A fitted model's guesses for known or invented materials.

[ML-DFT (r2SCAN)] Zr8Sn [I4/mmm]: bulk modulus = 96 GPa
[ML-DFT (r2SCAN)] La2RhSi2 [C2/m]: bulk modulus = 76 GPa
[ML-DFT (r2SCAN)] orthorhombic AuAlZr₂ [#52]: bulk modulus = 121 GPa
[ML-DFT (PBEsol)] Sc2In6GaBi4S15 [P3m1]: bulk modulus = 37 GPa
[ML-DFT (r2SCAN)] HfZrAsP [P63mc]: bulk modulus = 138 GPa
[ML-r²SCAN+rVV10] CsSe4 [Pbcm]: bulk modulus = 16 GPa
[ML-DFT (PBEsol)] CsCl-type ReTi: bulk modulus = 248 GPa
[ML-DFT (r2SCAN)] orthorhombic AuPd₆Zn₂ [#62]: bulk modulus = 165 GPa
[ML-DFT (r2SCAN)] hexagonal Sn₂Al₃CuSc₃ [#189]: bulk modulus = 88 GPa
[ML-DFT (r2SCAN)] triclinic TiHf₂Ca₃O₉ [#1]: bulk modulus = 167 GPa
[ML-DFT (r2SCAN)] monoclinic Cd₇Mg₈Sb₆Se₆ [#8]: bulk modulus = 45 GPa
[ML-DFT (r2SCAN)] triclinic SrAgPO₄ [#2]: bulk modulus = 73 GPa
[ML-DFT (r2SCAN)] hexagonal RbTb₃SiSe₇ [#173]: bulk modulus = 47 GPa
[ML-r²SCAN+rVV10] monoclinic AuHgCsSe₂ [#15]: bulk modulus = 20 GPa
[ML-r²SCAN+rVV10] La2PbGe2 [Cmmm]: bulk modulus = 63 GPa
[ML-DFT (PBEsol)] MgZr2MnN4 [R-3m]: bulk modulus = 205 GPa